Learned estimates of DFT results for real and hypothetical materials (not first-principles results)

crystal	symmetry	system	theory	remark	result
phosphorus	R-3m	dilute solid solution of tin	ML-r²SCAN+rVV10	-	heat of solution with respect to the pure elemental solute 0.77 eV
InAs0.9375P0.0625/In0.25Al0.75As0.25Sb0.75 on a (001) GaAs substrate	-	-	ML-HSE06 with spin–orbit coupling	this method failed a lab check	conduction band offset of the second layer with respect to the first layer 0.64 eV
V-terminated VB2(0001)–Ni(111) interface	-	-	ML-r²SCAN+rVV10	this method failed a lab check	ideal work of separation (W_sep) 5.49 J/m^2
Sr2AlF8	C2/m	(101) surface, from the bulk band edges	ML-r²SCAN	-	E_vac − E_VBM 8.48 eV
a-HfO2/CdAg interface	-	-	ML-r²SCAN	a learned potential made the glass	work per unit area to separate the interface without relaxation 0.57 J/m^2
KSbTeSe	P21/m	Sb and K on each other's sites, charge: 0	ML-r²SCAN	-	formation energy of a close antisite pair 0.74 eV
CsSc5S8	I-43m	-	ML-r²SCAN+rVV10	-	conduction-band effective mass 0.99 m_e
La2SnTe4	C2/m	-	ML-r²SCAN+rVV10	-	predicted band gap E_g 0.91 eV